1. H25C27NO4F2 (P-1): ML-r2SCAN+rVV10 density of states effective mass for electrons 8.4 m0